Approximate values from a learned model for known or invented materials (not calculations).

a-HfO2 covered by crystalline Hf3TaC4; ML-r2SCAN meta-GGA (remark: a learned potential made the glass); unrelaxed W_sep 2.0 J m⁻²
amorphous Hf50Y33Zr17 oxynitride with 48% N; ML-r2SCAN meta-GGA (remark: a learned potential made the glass); static relative permittivity 24
Sr10Zr3SO18 (space group Pnma); ML-r2SCAN meta-GGA; effective mass (holes) 8 m0
Sn(100) on CuAlO2(01−12) (delafossite structure); ML-r2SCAN+rVV10 with HSE06 band edges; n-type Schottky barrier 1.6 eV
Al2Cu2Te3Se (space group No. 42), point defect Ti(Al); ML-HSE06 hybrid DFT (remark: further charges may be stable); ε(+1/0) − E_v 0.0 eV
amorphous C54Si31H15 at 2.901 g/cm³; ML-r2SCAN+rVV10 (remark: a learned potential made the glass); energy of formation ΔE_f 0.3 eV atom⁻¹
copper indium hafnium telluride (CuInHfTe3) (space group No. 11); ML-HSE06 hybrid DFT; predicted VBM–CBM gap 0.4 eV
Fddd TiSi2(001) on Cmce Ba2PdF6(100); ML-r2SCAN+rVV10 (remark: this method failed a lab check); separation work 1.4 J m⁻²
magnesium molybdenum oxide (MgMo2O7) (space group No. 4); ML-r2SCAN meta-GGA; conduction-band effective mass 11 m0
a-YO0.383N0.744; ML-r2SCAN with HSE06's shift (remark: a learned potential made the glass; this method failed a lab check); predicted optical band gap E_g from the Tauc plot 2.7 eV
Sn (space group No. 227), single iridium impurity atom; ML-r2SCAN meta-GGA; solution enthalpy referenced to the pure solute element 1.2 eV
amorphous SiO2/HfO2 with an oxide layer of 75% V and 25% Pm; ML-r2SCAN meta-GGA (remark: a learned potential made the glass; this method failed a lab check; the HfO2 is largely crystalline); ΔVt -0.28 V
copper gold gallium selenide (Cu2AuGaSe4) (space group No. 121); ML-r2SCAN meta-GGA; plasma frequency 3.2 eV
Ca10In2Se13 (space group R-3m); ML-r2SCANh; predicted VBM–CBM gap 1.6 eV
largely disordered CuTi on amorphous HfO2; ML-r2SCAN meta-GGA (remark: a learned potential made the glass); unrelaxed W_sep 3.7 J m⁻²
bilayer MgAsSe3; ML-r2SCAN+rVV10 (remark: this method failed a lab check); interfacial work of separation 0.24 J m⁻²
a-SiO2 covered by largely disordered AlBa; ML-r2SCAN meta-GGA (remark: a learned potential made the glass); unrelaxed W_sep 2.4 J m⁻²
GeHfO4 (space group No. 18); ML-HSE06 hybrid DFT; predicted VBM–CBM gap 5.3 eV
monolayer molybdenum ditelluride supported on 1T-TaSe2; ML-r2SCAN+rVV10 with HSE06 band edges (remark: this method failed a lab check); n-type Schottky barrier 1.1 eV
a-(WO3)0.86(MgO)0.14; ML-r2SCAN+rVV10 (remark: a learned potential made the glass); Young's modulus 40 GPa
a-Al2O3 covered by crystalline Lu3Cd, interfacial oxygen 4.5 nm⁻²; ML-r2SCAN meta-GGA (remark: a learned potential made the glass); unrelaxed W_sep 3.8 J m⁻²
Lu4NbSi8Ni7 (space group No. 139), point defect V(Lu)^×, μ_Lu at the Lu-rich limit; ML-r2SCAN meta-GGA; E_f 4.2 eV
HgAg2GeTe3S (space group No. 8), point defect Cu(Ag); an ML model of the study of a defect (r2SCAN+rVV10, against HSE06's band edges) (remark: further charges may be stable); energy of formation of the defect with the Fermi energy at the gap centre, in the growth limit that favours it 0.2 eV
a-Bi0.31Al0.31La0.25Hf0.13O1.119N0.297; ML-r2SCAN meta-GGA (remark: a learned potential made the glass); static relative permittivity 20